Crystal, Functional, Remark, Barrier height for holes going from the film to the substrate [eV]
Pnma SrCaGe(100) on Cmcm Ta3N5(001), ML-r²SCAN+rVV10 with HSE06 band edges, -, 1.9
rhombohedral Ba₃V₂O₈(0001)/cubic Ge(100) heterojunction, ML-r²SCAN+rVV10 with HSE06 band edges, -, -3.7
trigonal BaSb₂O₆(101̄2)/cubic C(100) heterojunction, ML-r²SCAN+rVV10 with HSE06 band edges, -, -2.6
monoclinic Bi₂O₃(111̄)/orthorhombic Bi₂MoO₆(100) heterojunction, ML-r²SCAN+rVV10 with HSE06 band edges, -, 1.0
rhombohedral LaAlO₃(112̄0)/tetragonal AgAlS₂(110) heterojunction, ML-r²SCAN+rVV10 with HSE06 band edges, -, -2.0
tetragonal TlInSe₂(211)/tetragonal Ba₂OTe(001) heterojunction, ML-r²SCAN+rVV10 with HSE06 band edges, -, 0.4
cubic Mg₃P₂(100)/monoclinic La₂Si₂O₇(011) heterojunction, ML-r²SCAN+rVV10 with HSE06 band edges, -, 2.9
Imm2 SrSi6N8(110) on Fm-3m PrN(100), ML-r²SCAN+rVV10 with HSE06 band edges, 4f levels left out, -1.1
tetragonal PbClF(001)/cubic NaCl(100) heterojunction, ML-r²SCAN+rVV10 with HSE06 band edges, -, 0.0
P-4m2 AlInP2(100) [zincblende (110)] on Fd-3m MgAl2O4(110), ML-r²SCAN+rVV10 with HSE06 band edges, -, 3.5
I-42d CuAlTe2(103) on P3221 SiO2(10-10), ML-r²SCAN+rVV10 with HSE06 band edges, -, 4.1
cubic CsPbBr₃(110)/monoclinic Bi₂In₄S₉(100) heterojunction, ML-r²SCAN+rVV10 with HSE06 band edges, -, 1.7
"F-43m AlAs(110) on P63/mmc MoTe2(0001), fit 2", ML-r²SCAN+rVV10 with HSE06 band edges, -, -0.6
"trigonal CaZn₂P₂(0001)/orthorhombic Sb₂Se₃(100) heterojunction, fit 2", ML-r²SCAN+rVV10 with HSE06 band edges, -, 1.0
Fddd Sc2Se3(001) on Pnnm FeP2(101), ML-r²SCAN+rVV10 with HSE06 band edges, -, -0.1
orthorhombic InBr(110)/trigonal Ge₃N₄(101̄0) heterojunction, ML-r²SCAN+rVV10 with HSE06 band edges, -, 1.5
cubic AlP(100)/cubic CaS(100) heterojunction, ML-r²SCAN+rVV10 with HSE06 band edges, -, 1.2
tetragonal Sr₃Ti₂O₇(001)/cubic CrN(100) heterojunction, ML-r²SCAN+rVV10 with HSE06 band edges, -, -2.4
"cubic LiF(100)/monoclinic Ca₃WO₆(001) heterojunction, fit 4", ML-r²SCAN+rVV10 with HSE06 band edges, -, -2.9
"rhombohedral RbHoSe₂(0001)/cubic ScPdSb(100) heterojunction, fit 3", ML-r²SCAN+rVV10 with HSE06 band edges, 4f levels left out, -0.2
"rhombohedral KPrO₂(101̄4)/rhombohedral NaLuS₂(101̄4) heterojunction, fit 2", ML-r²SCAN+rVV10 with HSE06 band edges, 4f levels left out, -1.3
cubic NaF(100)/trigonal SiO₂(011̄1) heterojunction, ML-r²SCAN+rVV10 with HSE06 band edges, -, -0.1
rhombohedral CsGeI₃(112̄0)/orthorhombic Bi₂TeO₅(100) heterojunction, ML-r²SCAN+rVV10 with HSE06 band edges, -, 1.3
R-3c Ga2O3(10-11) on Pm-3m LaAlO3(110), ML-r²SCAN+rVV10 with HSE06 band edges, -, -0.7
Fm-3m PbTe(110) on P31c Ge3N4(10-10), ML-r²SCAN+rVV10 with HSE06 band edges, -, 1.3
cubic NaCl(100)/tetragonal Y₂Ge₂O₇(001) heterojunction, ML-r²SCAN+rVV10 with HSE06 band edges, -, 0.3
"trigonal Te(101̄0)/rhombohedral MgPdF₆(0001) heterojunction, fit 2", ML-r²SCAN+rVV10 with HSE06 band edges, -, 3.6
cubic PbTe(100)/monoclinic Bi₂O₃(111̄) heterojunction, ML-r²SCAN+rVV10 with HSE06 band edges, -, 1.6
monoclinic Gd₃BiO₃(100)/tetragonal NiF₂(110) heterojunction, ML-r²SCAN+rVV10 with HSE06 band edges, 4f levels left out, 4.5
tetragonal HgCdTe₂(001) [zincblende (100)]/tetragonal Mg₂NF(001) heterojunction, ML-r²SCAN+rVV10 with HSE06 band edges, -, 0.7
tetragonal ZnAl₂Te₄(100)/monoclinic Ga₂O₃(100) heterojunction, ML-r²SCAN+rVV10 with HSE06 band edges, -, 1.6
"orthorhombic BaAu₂P₄(111)/cubic RuSi(100) heterojunction, fit 2", ML-r²SCAN+rVV10 with HSE06 band edges, -, -0.2